Approximate values from a learned model (not first-principles results).

1L-GeSe supported on NbN(100)
functional: ML-r2SCAN+rVV10
unrelaxed separation energy per unit area: 1.57 J/m2

1L-GeSe supported on TaC(100)
functional: ML-r2SCAN+rVV10
unrelaxed separation energy per unit area: 0.90 J/m2

1L-TiS₃ supported on Re(0001)
functional: ML-r2SCAN+rVV10
unrelaxed separation energy per unit area: 3.77 J/m2

1L-MoSi₂N₄ supported on HfSiS
functional: ML-r2SCAN+rVV10
unrelaxed separation energy per unit area: 0.32 J/m2

1L-BiOCl supported on Sn(101)
functional: ML-r2SCAN+rVV10
unrelaxed separation energy per unit area: 0.25 J/m2

1L-WS₂ supported on MoSi₂(110)
functional: ML-r2SCAN+rVV10
unrelaxed separation energy per unit area: 0.65 J/m2

1L-ZrNCl supported on PdTe₂
functional: ML-r2SCAN+rVV10
unrelaxed separation energy per unit area: 0.20 J/m2

1L-MoSi₂N₄ supported on NbC(100)
functional: ML-r2SCAN+rVV10
unrelaxed separation energy per unit area: 0.46 J/m2

1L-WSi₂N₄ supported on Td-MoTe₂
functional: ML-r2SCAN+rVV10
unrelaxed separation energy per unit area: 0.27 J/m2

monolayer WS2 on Ta2Se
functional: ML-r2SCAN+rVV10
unrelaxed separation energy per unit area: 0.34 J/m2

1L-MoTe₂ supported on Zn(10-10)
functional: ML-r2SCAN+rVV10
unrelaxed separation energy per unit area: 0.43 J/m2

1L-PtSe₂ supported on Sn(101)
functional: ML-r2SCAN+rVV10
unrelaxed separation energy per unit area: 0.48 J/m2

1L-PtSe₂ supported on IrO₂(110)
functional: ML-r2SCAN+rVV10
unrelaxed separation energy per unit area: 0.77 J/m2

1L-α-In₂Se₃ (octahedral In down) supported on VN(100)
functional: ML-r2SCAN+rVV10
unrelaxed separation energy per unit area: 0.75 J/m2

monolayer PdSe2 on MoSi2(110)
functional: ML-r2SCAN+rVV10
unrelaxed separation energy per unit area: 2.11 J/m2

monolayer MoS2 on Fe(100)
functional: ML-r2SCAN+rVV10
unrelaxed separation energy per unit area: 1.57 J/m2